ML-r2SCAN shifted to the HSE06 gap predicts that Ni$_2$ScVO$_6$ [C2/m] has an efficiency of an ideal solar cell 0.5 μm thick by direct absorption of 5 %.